orthorhombic Mn3GeOF8 (Cmcm) by ML-hybrid DFT (HSE06) -> estimated least direct gap 3.9 eV